Cu2Eu3La3Sb9 [P2/c, monoclinic] by ML-r²SCAN+rVV10 => modulus of elasticity in shear 30.9 GPa
Ta2Zr4C5 [C2/m, monoclinic] by ML-r2SCAN => modulus of elasticity in shear 158 GPa
AuHoGe [P6_3mc, hexagonal] by ML-r2SCAN => modulus of elasticity in shear 51 GPa
Mn2Nd2SrO7 [I4/mmm, tetragonal] by ML-r²SCAN+U => modulus of elasticity in shear 82 GPa
Zr2Tb2Ge [Cmmm, orthorhombic] by ML-r2SCAN => modulus of elasticity in shear 40.0 GPa
ZnHfB4V16N16 [P-3m1, trigonal] by ML-r²SCAN+rVV10 => modulus of elasticity in shear 200 GPa
In4Bi4O11S [P-1, triclinic] by ML-r²SCAN+D4 => modulus of elasticity in shear 35.7 GPa
C13H17BrN2O [P21] by ML-r²SCAN+rVV10 => modulus of elasticity in shear 4.80 GPa
Cu3As [P6_3/mmc, hexagonal] by ML-PBEsol => modulus of elasticity in shear 31.1 GPa
Sr2LaAs4 [Fdd2, orthorhombic] by ML-r²SCAN+rVV10 => modulus of elasticity in shear 26.2 GPa
WBaO4-II by ML-r2SCAN => modulus of elasticity in shear 31.3 GPa
CrVAl10B4O24 [P-3, trigonal] by ML-r²SCAN+U => modulus of elasticity in shear 146 GPa
MgLi2O4 [I4_1/amd, tetragonal] by ML-r²SCAN+U => modulus of elasticity in shear 41.6 GPa
Ba3LaGePPd2 [Pmm2, orthorhombic] by ML-r²SCAN+rVV10 => modulus of elasticity in shear 16.5 GPa
Hf3NiAu2ZnGa2 [Amm2] by ML-r2SCAN => modulus of elasticity in shear 68 GPa
RuIrSc4Mg2Ba2 [Imma, orthorhombic] by ML-r2SCAN => modulus of elasticity in shear 19.2 GPa